Machine-learning estimates, not calculations

Calculations on migration of the Pt interstitial in MgO (+2 charge state) with ML-predicted r²SCAN yield a migration barrier of 1.24 eV.
Calculations on V_Cd-mediated Ti_Cd diffusion in CdTe (-3 charge state) with ML-estimated r²SCAN yield a migration barrier of 1.36 eV.
With ML-predicted r²SCAN, we obtain for migration of the C interstitial in Si3N4 (P6_3/m) (β-phase, +2 charge state) a migration barrier of 0.99 eV.
Calculations on V_Zn-mediated As_Zn diffusion in ZnS (F-43m) (zinc-blende, -1 charge state) with estimated r²SCAN yield a migration barrier of 1.8 eV.
Calculations on migration of the vanadium interstitial in SiGe (F-43m) (ordered zinc-blende, -1 charge state) with ML-estimated HSE06 yield a migration barrier of 1.25 eV.
With ML-estimated r²SCAN, we obtain for Ni migration by the interstitial mechanism in TiO2 (I41/amd) (anatase, charge 0) a migration barrier of 0.73 eV.
Calculations on migration of the C interstitial in Ga2O3 (C2/m) (β-phase, -2 charge state) with ML-r²SCAN yield a migration barrier of 1.48 eV.
With ML-r²SCAN, we obtain for V_N-mediated Se_N diffusion in Si2N2O (Cmc2_1) (orthorhombic, neutral) a migration barrier of 4.59 eV.
Calculations on V_Ga-mediated Be_Ga diffusion in GaP (-4 charge state) with estimated r²SCAN yield a migration barrier of 2.08 eV.
With ML-predicted r²SCAN, we obtain for Co migration by the interstitial mechanism in Al2O3 (R-3c) (corundum, charge 0) a migration barrier of 1.71 eV.
With surrogate r²SCAN, we obtain for migration of the Bi interstitial in La2O3 (P-3m1) (hexagonal, +5 charge state) a migration barrier of 1.67 eV.
Calculations on migration of the Pt interstitial in GeO2 (P4_2/mnm) (rutile, +2 charge state) with surrogate HSE06 yield a migration barrier of 1.26 eV.
With ML-predicted HSE06, we obtain for migration of the Mo interstitial in ZnSe (+1 charge state) a migration barrier of 0.96 eV.
With ML-HSE06, we obtain for I migration by the interstitial mechanism in HfO2 (P21/c) (monoclinic, charge +1) a migration barrier of 1.78 eV.
Calculations on migration of the Fe interstitial in ZrHfO4 (Pc) (ordered ferroelectric, neutral) with ML-r²SCAN yield a migration barrier of 1.61 eV.
Calculations on migration of the Pd interstitial in ZnTe (neutral) with estimated HSE06 yield a migration barrier of 0.43 eV.
Calculations on migration of the Ru interstitial in InP (+1 charge state) with ML-predicted r²SCAN yield a migration barrier of 0.84 eV.
Calculations on V_Ge-mediated Re_Ge diffusion in Ge (-2 charge state) with surrogate r²SCAN yield a migration barrier of 1.46 eV.
With estimated r²SCAN, we obtain for migration of the Co interstitial in SnO2 (P4_2/mnm) (rutile, +1 charge state) a migration barrier of 0.51 eV.
With ML-estimated r²SCAN, we obtain for migration of the C interstitial in BeO (P6_3mc) (wurtzite, +2 charge state) a migration barrier of 1.9 eV.
With ML-predicted r²SCAN, we obtain for migration of the Mn interstitial in Sc2O3 (Ia-3) (bixbyite, +3 charge state) a migration barrier of 1.26 eV.
Calculations on V_Ga-mediated Cd_Ga diffusion in GaSb (-4 charge state) with ML-predicted r²SCAN yield a migration barrier of 2 eV.
With ML-predicted r²SCAN, we obtain for migration of the As interstitial in SiC (P6_3mc) (4H, neutral) a migration barrier of 1.61 eV.
Calculations on Ba migration by the vacancy mechanism in Cu (Fm-3m) (fcc, on Cu's site, paired with a vacancy of Cu) with ML-predicted r²SCAN yield a migration barrier of 1.56 eV.
Calculations on migration of the N interstitial in Y2O3 (Ia-3) (bixbyite, +3 charge state) with surrogate r²SCAN yield a migration barrier of 0.99 eV.
With ML-HSE06, we obtain for migration of the Fe interstitial in ZnO (neutral) a migration barrier of 0.69 eV.
Calculations on Ta migration by the interstitial mechanism in GaAs (F-43m) (zinc-blende, charge +2) with ML-estimated r²SCAN yield a migration barrier of 1.82 eV.
With estimated r²SCAN, we obtain for V_Ni-mediated As_Ni diffusion in Ni a migration barrier of 1.2 eV.
With ML-estimated r²SCAN, we obtain for V_Si-mediated F_Si diffusion in NiSi2 (Fm-3m) (fluorite-type) a migration barrier of 1.52 eV.
With estimated r²SCAN, we obtain for migration of the La interstitial in WSe2 (P6_3/mmc) (bulk 2H, +3 charge state) a migration barrier of 1.71 eV.
With ML-predicted r²SCAN, we obtain for V_Ta-mediated Pt_Ta diffusion in TaC (Fm-3m) (rock-salt) a migration barrier of 4.49 eV.
Calculations on V_C-mediated Ag_C diffusion in C (Fd-3m) (diamond-cubic, +1 charge state) with ML-predicted HSE06 yield a migration barrier of 8.55 eV.